Values estimated by a neural network for possibly hypothetical materials

Formula, Method, Interfacial energy [J/m2]
Sn on ZnS(001), ML-r²SCAN, 0.56
YB2 on Ge(110), ML-r²SCAN, 0.54
AlN(10-10) with a TiC overlayer, ML-r²SCAN, 1.94
Er on InGaP2(001), ML-r²SCAN, -3.69
CuSe2 on AlN(10-10), ML-r²SCAN, 1.72
ZnSe(110) with a TiSi overlayer, ML-r²SCAN, 0.61
AlGaAs2(110) with a TaNi2 overlayer, ML-r²SCAN, 1.06
4H-SiC(0001) with a TiFe overlayer, ML-r²SCAN, 2.12
c-BN(001) with a ScPd2Ga overlayer, ML-r²SCAN, 3.44
6H-SiC(000-1) with an AuAl2 overlayer, ML-r²SCAN, 1.95
AlGaN2(10-10) with a Ta3Sn overlayer, ML-r²SCAN, 1.27
GaP(001) with a ScIr2 overlayer, ML-r²SCAN, 0.26
In2AsP(001) with a Hf5Ge3 overlayer, ML-r²SCAN, -0.06
NbPt2 on Si(001), ML-r²SCAN, -0.03
3C-SiC(001) with a MgAu overlayer, ML-r²SCAN, 1.80
Si(001) with a Zr5Ge3 overlayer, ML-r²SCAN, 0.55